Estimated by a model fitted to DFT

Within estimated HSE06, the Ge_Al-N_O complex in rhombohedral LaAlO3 (remark: shallow levels aren't counted) is found to have a +5/+4 thermodynamic level (from VBM) of 0.31 eV. Within estimated HSE06, a complex of substitutional Te on the Si sublattice and a Ni atom at an interstitial site in 4H-SiC (remark: shallow levels aren't counted) is found to have a E(0/-1) − E_VBM of 2.92 eV. The Sr_Hf-W_Hf complex in Hf0.5Zr0.5O2 in hafnia's polar orthorhombic form, with Hf and Zr in alternate (001) planes was studied in ML-estimated HSE06 (remark: shallow levels aren't counted), where its location of ε(+2/0) above the valence band edge equals 0.9 eV. Within ML-predicted HSE06, the Ca_Si-Re_Si pair in low quartz (SiO2) (remark: shallow levels aren't counted) is found to have a +1/0 charge-state transition energy above the VBM of 2.16 eV.